compound	symmetry	method	predicted bandgap [eV]
B₁₂ZrO₂₀	P1	ML-r²SCAN	5.24